Estimated by a model fitted to DFT

When Li migration by the vacancy mechanism in Al2O3 (space group C2/m) (θ-phase, on Al's site, paired with a vacancy of Al, charge -5) is calculated with surrogate r²SCAN, the migration barrier is 2.21 eV.
When B on C's site next to interstitial Li in 4H-SiC (space group P63mc) is calculated with ML-HSE, the binding energy ((B_{C}-Li_{i})^{0} from B_{C}^{-1} + Li_{i}^{+1}, positive = bound) is 1.03 eV.
We ran ML-HSE on Al-site Na complexed with As-site Te in AlAs and found that its binding energy ((Na_{Al}-Te_{As})^{0} from Na_{Al}^{-1} + Te_{As}^{+1}, positive = bound) is 0.77 eV.
When Si-site Be complexed with Si-site Na in sinoite (Si2N2O) is calculated with ML-HSE, the binding energy ((Be_{Si}-Na_{Si})^{-4} from Be_{Si}^{-2} + Na_{Si}^{-2}, positive = bound) is -1.29 eV.
When migration of the Co interstitial in rutile TiO2 (space group #136) (q = +2) is calculated with estimated r²SCAN, the migration barrier is 0.7 eV.
When Pd on a lattice site complexed with Sn on a lattice site in Si is calculated with ML-predicted HSE, the binding energy ((Pd_{Si}-Sn_{Si})^{-1} from Pd_{Si}^{-1} + Sn_{Si}^{0}, positive = bound) is 0.13 eV.
When O-site P complexed with interstitial N in hexagonal GeO2 is calculated with surrogate HSE, the binding energy (neutral pair from neutral constituents, positive = bound) is 2.83 eV.
We ran ML-predicted HSE on Hf-site Mg complexed with an O-site vacancy in hafnon (HfSiO4) (remark: shallow levels aren't counted) and found that its transition level ε(0/-2) measured from the VBM is 4.33 eV.
We ran estimated HSE on Al on a lattice site complexed with interstitial Cu in cubic diamond (C) (remark: shallow levels aren't counted) and found that its transition level ε(+1/0) measured from the VBM is 0.36 eV.
When interstitial Cl complexed with interstitial K in 2H-WSe2 is calculated with ML-estimated HSE, the binding energy (EF at the CBM, positive = bound) is 0.62 eV.
When O-site As complexed with Hf-site Nb in m-HfO2 is calculated with estimated HSE, the binding energy (neutral pair from neutral constituents, positive = bound) is 2.31 eV.
We ran ML-estimated HSE on Si-site Ag complexed with interstitial Fe in low quartz (SiO2) (remark: shallow levels aren't counted) and found that its transition level ε(-1/-2) measured from the VBM is 4.47 eV.